Estimates, from a fitted model

For each compound: ML-estimated electron effective mass [m_e]; ML-estimated heat of formation [eV/atom]; ML-estimated band gap [eV]; ML-estimated bulk modulus [GPa]
In3Sb4Ga | 0.019, -0.15, 0.25, 48.8
Tl3Bi0.06Sb0.94S3 | 0.44, -0.37, 1.74, 20.6
Sr3Sn3Bi4O15 | 0.53, -2.02, 2.85, 106